Rough figures, taken from calculations and perturbed at random

{"formula": "BN", "sg": "F-43m", "case": "migration of interstitial Ge, zinc-blende, charge +2", "xc": "approximate HSE06", "kinetic barrier to long-range diffusion (in all three dimensions) [eV]": 4.87}
{"formula": "SiC", "case": "Be_i(+2), 3C", "xc": "approximate r2SCAN", "energy barrier for diffusion (excluding formation) (in all three dimensions) [eV]": 2.33}
{"formula": "monoclinic ZrO2", "case": "H interstitial in the -1 charge state", "xc": "approximate r2SCAN", "migration energy (within the (1 0 0) plane) [eV]": 1.46}
{"formula": "Nb", "case": "substitutional Au on the Nb sublattice diffusing with a Nb vacancy, bcc", "xc": "approximate r2SCAN", "migration enthalpy (in all three dimensions) [eV]": 0.81}
{"formula": "ZrSiO4", "case": "mobile interstitial S in charge state -2, zircon-type", "xc": "approximate r2SCAN", "remark": "In r2SCAN a form with the displaced host atom further from the guest, or the host further rearranged, lies up to 0.7 eV below the lowest compact form", "migration barrier (along [0 0 1]) [eV]": 0.2}
{"formula": "litharge-type SnO", "case": "Mn atom at an interstitial site with charge +2, unpaired electrons: 5", "xc": "approximate r2SCAN", "activation energy for migration (within the (0 0 1) plane) [eV]": 0.21}
{"formula": "SrTiO3", "sg": "I4/mcm", "case": "+2 state of Pt interstitial, tetragonal", "xc": "approximate r2SCAN", "energy barrier for diffusion (excluding formation) (in all three dimensions) [eV]": 3.97}
{"formula": "crystalline InGaZnO4, with Ga and Zn ordered in rows", "case": "diffusing Ag interstitials carrying total charge +2, unpaired electrons: 1", "xc": "approximate r2SCAN", "remark": "In r2SCAN a form with the displaced host atom further from the guest, or the host further rearranged, lies up to 0.2 eV below the lowest compact form", "rate-limiting migration barrier (along [0 1 0]) [eV]": 0.87}
{"formula": "zinc-blende GaAs", "case": "interstitial Br atoms [-1]", "xc": "approximate HSE06", "energy barrier for diffusion (excluding formation) (in all three dimensions) [eV]": 0.27}
{"formula": "zinc-blende InP", "case": "interstitial Si carrying total charge +2", "xc": "approximate HSE06", "rate-limiting migration barrier (in all three dimensions) [eV]": 1.55}
{"formula": "TiC", "sg": "Fm-3m", "case": "vanadium migration by the vacancy mechanism, rock-salt, on Ti's site, paired with a vacancy of Ti", "xc": "approximate r2SCAN", "remark": "The search reached its limit of time before it had tried every likely hop, so a lower path is likelier than usual; The C atoms round a vacancy of Ti can bond to each other in many ways, of which a search meets only some", "migration barrier for 3D diffusion [eV]": 5.42}
{"formula": "orthorhombic YF3", "case": "He in interstitial configuration carrying total charge 0", "xc": "approximate HSE06", "migration barrier (along [0 1 0]) [eV]": 0.93}
{"formula": "BeO", "sg": "P63mc", "case": "N_O–V_O complex carrying total charge +1, wurtzite", "xc": "approximate r2SCAN", "migration barrier (within the (0 0 1) plane) [eV]": 2.56}
{"formula": "zinc-blende GaP", "case": "Cl interstitial with charge +1", "xc": "approximate r2SCAN", "kinetic barrier to long-range diffusion (in all three dimensions) [eV]": 1.36}
{"formula": "GeO2", "case": "interstitial Be in the +2 charge state, α-quartz", "xc": "approximate HSE06", "migration barrier (along [0 0 1]) [eV]": 0.44}
{"formula": "zinc-blende ZnTe", "case": "interstitial Zr in the +2 charge state, unpaired electrons: 2", "xc": "approximate r2SCAN", "remark": "The search reached its limit of time before it had tried every likely hop, so a lower path is likelier than usual; If the spin changes on the way, to 0 unpaired electrons, the barrier in r2SCAN could be as low as 1.25 eV", "diffusion barrier (in all three dimensions) [eV]": 1.84}
{"formula": "MgO", "sg": "Fm-3m", "case": "chlorine migration by the vacancy mechanism, rock-salt, on O's site, paired with a vacancy of O, charge +1", "xc": "approximate r2SCAN", "remark": "At the highest saddle the closed shell isn't the lowest electronic state", "migration barrier (in all three dimensions) [eV]": 4.8}
{"formula": "ZnS", "case": "Cu_i in charge state +1, zinc-blende", "xc": "approximate HSE06", "migration enthalpy (in all three dimensions) [eV]": 0.28}
{"formula": "CoSi2", "sg": "Fm-3m", "case": "Ag_Co–V_Co complex, fluorite-type", "xc": "approximate r2SCAN", "long-range migration barrier (in all three dimensions) [eV]": 2.24}
{"formula": "BAs", "sg": "F-43m", "case": "Y on B moving with a neighbouring V_B, q = -3, zinc-blende", "xc": "approximate r2SCAN", "remark": "In r2SCAN the search met a form with two or more host atoms on other elements' sites, 1.8 eV under the path's top", "activation energy for migration (in all three dimensions) [eV]": 3.45}
{"formula": "C", "sg": "Fd-3m", "case": "In migration by the vacancy mechanism, diamond-cubic, on C's site, paired with a vacancy of C, charge -2, unpaired electrons: 1", "xc": "approximate r2SCAN", "remark": "r2SCAN's barrier changed by -0.86 eV from the smaller supercell to the larger, so it may not be converged in the cell's size", "energy barrier for diffusion (excluding formation) (in all three dimensions) [eV]": 10.6}
{"formula": "Sc2O3", "case": "interstitial Ag atom in charge state +1, bixbyite", "xc": "approximate HSE06", "long-range migration barrier (in all three dimensions) [eV]": 1.43}
{"formula": "Cu2O", "sg": "Pn-3m", "case": "Ag migration by the interstitial mechanism, cuprite, charge 0, unpaired electrons: 1", "xc": "approximate r2SCAN", "remark": "The search reached its limit of time before it had tried every likely hop, so a lower path is likelier than usual; The lowest form's or the saddle's largest moves, in the smaller cell and then in HSE06, add up to over 0.8 Å, so HSE06's value is less sure", "diffusion barrier (in all three dimensions) [eV]": 0.51}
{"formula": "Y2O3", "sg": "Ia-3", "case": "N(i) [-3], bixbyite", "xc": "approximate r2SCAN", "remark": "In r2SCAN a form with the displaced host atom further from the guest, or the host further rearranged, lies up to 0.3 eV below the lowest compact form", "migration enthalpy (in all three dimensions) [eV]": 2.38}